Neural-network predictions for known or invented materials (not first-principles results)

[ML-HSE06] RaGe2O5 in P-1, O monovacancy (remark: further charges may be stable): transition level above valence band (0/-1) = 4.1 eV
[ML-r²SCAN] ZrPdSn2 in P4/nmm: estimated band gap = 0.0 eV
[ML-DD-RSH-CAM] C10H16O2 in Cc, C-on-H antisite defect (remark: further charges may be stable): transition level above valence band (+1/0) = 3.4 eV
[ML-DD-RSH-CAM] YOF (yttrium oxyfluoride) in R-3m, Mg incorporated on the Y sublattice (remark: further charges may be stable): transition level above valence band (0/-1) = 2.4 eV
[ML-HSE06] MoCo2Ba3O9 in P21: estimated band gap = 2.7 eV
[ML-r2SCAN with hybrid band edges] film of Si0.6Al0.4O1.1N0.47 on ML MoS2 (remark: a learned potential made the glass; this method failed a lab check): electron barrier = 2.4 eV
[ML-HSE06 + SOC] junction between In0.3125Al0.6875As0.6875P0.3125 and AlAs, strained to GaSb (001) (remark: this method failed a lab check): hole barrier from the first layer into the second = 0.0 eV
[ML-evGW0] La2TeS2 in Immm: estimated band gap = 3.5 eV
[ML-GGA-PBEsol] V3Te2 in I4/mmm: formation energy = -0.2 eV/atom
[ML-r²SCAN] interface between YAu and Si(111), with Cl segregated at the interface: interface energy = -0.4 J/m²
[ML-vdW-DF-cx] Zn3Se4 in R-3m: formation energy = -0.4 eV/atom
[ML-r²SCAN] Au2W2O7 in P-1: mean electron effective mass = 1.6 m_e
[ML-r²SCAN] GaNiRh2 in P4/mmm, pair of Ni_Rh and Rh_Ni antisite defects, charge: 0: energy to exchange two nearby atoms = 0.1 eV
[ML-r2SCAN+rVV10 with HSE06 band edges] Pa-3 PtP2(110) on P63/mmc MoS2(0001): valence offset (film less substrate) = -0.1 eV
[ML-r2SCAN on a learned potential's paths] Zn6TiZr5 in Cmmm, Ti vacancy (V_Ti) diffusion, path: the easiest: migration barrier = 1.5 eV
[ML-HSE06 + SOC] junction between Si0.03125Ge0.96875 and AlAs0.3125P0.6875, strained to GaAs (110) (remark: this method failed a lab check): hole barrier from the first layer into the second = 1.5 eV
[ML-r2SCAN+rVV10] Ag2Ga4Tm3Po3Te6 in Pmmm: bulk modulus = 47 GPa
[ML-r²SCAN] Al2Nb6O11 in P-3m1: bulk modulus = 204 GPa
[ML-r²SCAN] Ag2CuP4O12 in C2/c: hole mass = 9 m_e
[ML-HSE06 on a learned potential's paths] Ca4Se3Te in P-43m, Ca_i diffusion, ion charge: 2, path: the easiest: migration barrier = 0.7 eV
[ML-r²SCAN] Mg3GaSn2 in Cmmm: bulk modulus = 51 GPa
[ML-r²SCAN] La2Mg5Zr3Ru5Pt5 in F-43m, (110) surface: work function = 3.6 eV
[ML-r²SCAN] Ru3Te5 in Cm, pair of Te_Ru and Ru_Te antisite defects, charge: 0: energy to exchange two nearby atoms = 3.8 eV
[ML-RPBE] Ca3SrGeSi (0001) in R-3m: adsorption energy of O by RPBE = -0.7 eV